ML estimates for known or invented materials

Formula & Symmetry & Method & Highest plasma frequency [eV] \\
\hline
Y$_{5}$InGaBi$_{3}$Pb$_{2}$ & R3m, No. 160 & ML-r²SCAN+rVV10 & 1.78 \\
Sc$_{3}$La$_{3}$Rh$_{2}$ & Pm, No. 6 & ML-DFT (r2SCAN) & 2.12 \\
MgTi$_{6}$In$_{27}$Au$_{2}$ & Pca2$_{1}$, No. 29 & ML-DFT (r2SCAN) & 3.44 \\
Sr$_{6}$AuBi$_{5}$ & Cmmm, No. 65 & ML-DFT (r2SCAN) & 4.43 \\
La3Ni2Ga7 & R-3m & ML-DFT (r2SCAN) & 4.15 \\
ScCr$_{4}$Ga$_{5}$ & P4/mmm, No. 123 & ML-DFT (r2SCAN) & 3.37 \\
CaMg$_{2}$AlS$_{4}$ & I$\bar{4}$2m, No. 121 & ML-DFT (r2SCAN) & 2.35 \\
Ni6ZnP4 & P-6m2 & ML-DFT (r2SCAN) & 4.10 \\
Ag$_{4}$Pd$_{8}$Pt & Pmm2, No. 25 & ML-DFT (r2SCAN) & 4.65 \\
Er2CoB6 & P4/mbm & ML-DFT (r2SCAN) & 2.54 \\
Sr$_{2}$LaInO & P4/mmm, No. 123 & ML-r²SCAN+rVV10 & 1.09 \\
ZrMnGaC & R3m, No. 160 & ML-DFT (r2SCAN) & 3.34 \\